CaTl$_{2}$CuH$_{3}$Cl$_{3}$ in No. 2 was studied in ML-r2SCAN+U+rVV10, where its hole mass equals 4 m_e. Within ML-r²SCAN, LiLa$_{2}$NbO$_{6}$ in No. 24 is found to have a hole mass of 4 m_e. Within ML-r2SCAN+rVV10, Rb$_{4}$Np$_{3}$PuS$_{8}$ in No. 166 is found to have a hole mass of 1.2 m_e. AgTlF$_{4}$ in No. 65 was studied in ML-r²SCAN, where its hole mass equals 3 m_e. Within ML-r²SCAN, NaCoHg3(CN)6 in P312 is found to have a hole mass of 2.0 m_e. Within ML-r²SCAN, BaMg3H2F10 in Pnma is found to have a hole mass of 15 m_e. Within ML-r²SCAN, Sr$_{2}$CeNpN$_{4}$ in No. 10 is found to have a hole mass of 1.6 m_e. K$_{2}$AgGaO$_{3}$ in No. 139 was studied in ML-r²SCAN, where its hole mass equals 2.9 m_e. CsTiSeS$_{2}$ in No. 2 was studied in ML-r2SCAN+rVV10, where its hole mass equals 1.4 m_e. Within ML-r2SCAN+rVV10, Mg2Re3HgF18 in R3m is found to have a hole mass of 24 m_e. C16H13BrAs2O3 in Cc was studied in ML-r2SCAN+rVV10, where its hole mass equals 11 m_e. Sr$_{4}$BiNTe in No. 63 was studied in ML-r2SCAN+rVV10, where its hole mass equals 0.5 m_e. In$_{2}$MnGaO$_{6}$ in No. 1 was studied in ML-r2SCAN+U, where its hole mass equals 4 m_e. Sb$_{2}$SeS in No. 217 was studied in ML-r2SCAN+rVV10, where its hole mass equals 0.7 m_e. Na$_{2}$MnF$_{6}$ in No. 164 was studied in ML-r2SCAN+U, where its hole mass equals 7 m_e. Within ML-r2SCAN+U, LaCr(AsO$_{4}$)$_{2}$ in No. 164 is found to have a hole mass of 6 m_e. Within ML-r²SCAN, Na2H4Te2O7 in P-1 is found to have a hole mass of 5 m_e. Within ML-r2SCAN+U, Na$_{2}$TlSiF$_{6}$ in No. 148 is found to have a hole mass of 4 m_e. MgTa$_{2}$O$_{5}$ in No. 36 was studied in ML-r²SCAN, where its hole mass equals 1.3 m_e. MgNi$_{3}$F$_{8}$ in No. 8 was studied in ML-r²SCAN, where its hole mass equals 12 m_e. Within ML-r2SCAN+U, InNiF$_{6}$ in No. 2 is found to have a hole mass of 4 m_e. Within ML-r2SCAN+rVV10, MgBi$_{2}$Se$_{4}$ in No. 111 is found to have a hole mass of 0.7 m_e. Within ML-r2SCAN+rVV10, K2Cr2US6 in C2/m is found to have a hole mass of 9 m_e. Within ML-r²SCAN, Ra4As2O9 in P-3m1 is found to have a hole mass of 5 m_e.